Estimates, from a fitted model

# ML-estimated θ_D [K]; ML-estimated shear modulus [GPa]; ML-estimated heat of formation [eV per atom]; ML-estimated Knoop hardness [GPa]
HfMo4Si3: 490, 126, -0.53, 12.3
Cs₃Cu₂SbO₆: 230, 18.6, -1.47, 3.35
Sr₂Mg: 190, 8.7, -0.05, 0.77
P-62m CsSmGe: 150, 13.6, -0.58, 2.03
Eu₂As₇Rh₁₂: 280, 64, -0.69, 6.3
PrSn₂: 220, 31.4, -0.73, 2.21
Y2Ni2Al: 310, 36.5, -0.52, 5.8
RbLu(WO₄)₂: 290, 38.3, -2.68, 4.74
W₀.₃Ta₀.₇: 290, 83, -0.06, 4.12
K₂CoAg₃Te₄: 130, 9.0, -0.48, 1.08
Tl₃Mn₂Se₄: 140, 12.9, -0.56, 0.83
La6Ir6Mo2O27: 350, 51, -2.23, 8.3
P6₃/mmc InMo₃HN: 350, 83, -0.16, 5.9
TaNbBaVZr: 180, 27.9, 0.03, 3.23
SrV₂: 220, 19.3, 0.19, 2.39
Ti₃Al₀.₈₁Ga₀.₁₉: 480, 56, -0.28, 6.4
P3₂21 MgCu₂GeS₂O₂: 350, 32.1, -1.23, 4.47
MgRu2C: 420, 97, -0.08, 7.7
Mn₃Si₂Se₆: 200, 19.4, -0.71, 2.24
MgAgBi: 180, 20.4, -0.17, 1.36
SrAl₀.₈₉Ga₀.₁₁Ge: 260, 34.2, -0.55, 3.38
NbCoSb: 340, 70, -0.32, 6.4
ErGeZn: 310, 51, -0.66, 3.68
RuReO₄: 500, 109, -1.38, 15.7
Ag₂HgCl₄: 110, 5.3, -0.71, 0.344
Nb₀.₈₃Mo₀.₁₇: 290, 42.9, -0.05, 1.99
Ca₅Ga₄Bi₅: 190, 22.6, -0.63, 1.76
Hf₀.₂Ti₀.₈: 300, 44.0, -0.02, 2.74
Tb₀.₇₅Nd₀.₂₅: 160, 19.6, -0.06, 0.58
Al₂Y₃N: 420, 63, -0.96, 6.7
Eu₀.₅₈La₀.₄₂Pd₃: 250, 45.6, -0.73, 2.86
Ba₂Zn₂CoAs₂O₂: 250, 38.3, -1.43, 4.87